Rough figures, taken from calculations and perturbed at random

wurtzite GaN, gallium vacancy | approximate HSE06 | -1/-2 ionization level above the VBM 2.06 eV
silicon, Sb-on-Si substitution directly beside As substituting for Si | approximate HSE06 | +1/0 level, VBM-referenced 0.93 eV
wurtzite AlN, Zr atom occupying an Al site beside substitutional C on the N sublattice | approximate HSE06 (remark: C_N–Zr_Al(+4) may not be converged) | thermodynamic +4/+3 level above the valence band 0.31 eV
HfZrO4 [Pc], first-neighbour pair formed by F at a site normally held by O and substitutional C on the O site, an ordered alloy | approximate HSE06 | location of ε(+3/+1) above the valence band edge 2.99 eV
polar orthorhombic HfO2, H interstitial beside Ta replacing a Hf atom | approximate HSE06 | thermodynamic charge transition level (-2/-3) from the valence band 5.28 eV